Surrogate-model predictions

According to ML-estimated r2SCAN+rVV10, Li₃P (10-10) grown on ZnTe (111)A has a work of separation of 0.97 J/m².

According to ML-estimated r2SCAN+rVV10, Pt (100) grown on InGaN₂ (100) [wurtzite (11-20)] (remark: this method failed a lab check: work of separation) has a work of separation of 2.87 J/m².

According to ML-estimated r2SCAN+rVV10, Y₃Ge₅ (010) grown on Zr₃Al₃C₅ (0001) has a work of separation of 2.02 J/m².

At the ML-estimated r2SCAN+rVV10 level, Pm-3n V3Si(110) on Fm-3m NaI(110) (remark: this method failed a lab check: work of separation) shows a work of separation of 1.01 J/m².

According to ML-estimated r2SCAN+rVV10, TiN(001) on Al2SiO5(001) (andalusite structure) (remark: this method failed a lab check: a work of adhesion's change between two substrates) has a work of separation of 0.91 J/m².

According to ML-estimated r2SCAN+rVV10, TiH₂ (101) grown on HfS₂ (0001) (remark: this method failed a lab check: work of separation) has a work of separation of 0.57 J/m².

At the ML-estimated r2SCAN+rVV10 level, PdGa (100) grown on TaAs₂ (20-1) shows a work of separation of 1.84 J/m².

At the ML-estimated r2SCAN+rVV10 level, AlB₂ (0001) grown on AgInTe₂ (110) (remark: this method failed a lab check: work of separation) shows a work of separation of 0.81 J/m².

At the ML-estimated r2SCAN+rVV10 level, Nb₃B₂ (111) grown on NbBO₄ (110) (remark: this method failed a lab check: work of separation) shows a work of separation of 2.47 J/m².

At the ML-estimated r2SCAN+rVV10 level, Fm-3m HfO2(111) on R3m MoS2(0001) shows a work of separation of 0.38 J/m².

According to ML-estimated r2SCAN+rVV10, TaSb₂ (001) grown on SrH₂ (100) (remark: this method failed a lab check: work of separation) has a work of separation of 1.97 J/m².

At the ML-estimated r2SCAN+rVV10 level, Cu3Au(111) on Sr-ended SrVO3(001) (cubic perovskite structure) (remark: this method has passed no lab check, and failed one on pairs that react) shows a work of separation of 1.09 J/m².

At the ML-estimated r2SCAN+rVV10 level, Fm-3m Co2FeAl(110) on F-43m NiMnSb(110) shows a work of separation of 3.97 J/m².

At the ML-estimated r2SCAN+rVV10 level, Re(0001) on PtCoO2(11−20) (delafossite structure) (remark: this method has passed no lab check, and failed one on pairs that react) shows a work of separation of 3.16 J/m².

According to ML-estimated r2SCAN+rVV10, cubic TaN (100) grown on PrCd (100) has a work of separation of 2.04 J/m².

At the ML-estimated r2SCAN+rVV10 level, Hf (10-11) grown on Ta₆S (001) shows a work of separation of 4.46 J/m².

According to ML-estimated r2SCAN+rVV10, the interface between Pb (111) and WSi₂ (110) (remark: this method has passed no lab check, and failed one on pairs that react) has a work of separation of 1.53 J/m².

According to ML-estimated r2SCAN+rVV10, Pmmn Ag3Sn(100) on Pm-3m YZn(110) has a work of separation of 2.11 J/m².

According to ML-estimated r2SCAN+rVV10, Li (100) grown on Pt₂Ge₃ (100) has a work of separation of 2.43 J/m².

At the ML-estimated r2SCAN+rVV10 level, InS (101) grown on LaYO₃ (110) shows a work of separation of 1.37 J/m².

According to ML-estimated r2SCAN+rVV10, YCo₅ (10-10) grown on InNbO₄ (010) (remark: this method failed a lab check: work of separation) has a work of separation of 2.4 J/m².

At the ML-estimated r2SCAN+rVV10 level, Sc₅Si₃ (0001) grown on Hf₅Al₃N (0001) shows a work of separation of 4.23 J/m².

According to ML-estimated r2SCAN+rVV10, Zr₃AlN (010) grown on TbMg (110) has a work of separation of 2.53 J/m².

At the ML-estimated r2SCAN+rVV10 level, VB (010) grown on Cu₂O (110) (remark: this method failed a lab check: work of separation) shows a work of separation of 3.78 J/m².

According to ML-estimated r2SCAN+rVV10, Im-3m V(100) on R-3m Pt2Te3(0001) has a work of separation of 1.92 J/m².

At the ML-estimated r2SCAN+rVV10 level, MgS (100) grown on Ca₃BN₃ (110) shows a work of separation of 0.83 J/m².

According to ML-estimated r2SCAN+rVV10, PtIn₂ (111) grown on TaB₂ (10-11) has a work of separation of 1.61 J/m².

According to ML-estimated r2SCAN+rVV10, α-W (100) grown on LaPb₃ (100) has a work of separation of 2.8 J/m².

At the ML-estimated r2SCAN+rVV10 level, the interface between Li (110) and WO₃ (001) (remark: this method failed a lab check: a work of adhesion's change between two substrates) shows a work of separation of 2.7 J/m².

According to ML-estimated r2SCAN+rVV10, cubic CdSe (111)A grown on Na₃P (10-10) has a work of separation of 0.76 J/m².

At the ML-estimated r2SCAN+rVV10 level, YMg (100) grown on ScPt₃ (100) shows a work of separation of 4.47 J/m².

At the ML-estimated r2SCAN+rVV10 level, Sm₂O₂Se (01-11) grown on Se (10-10) shows a work of separation of 0.36 J/m².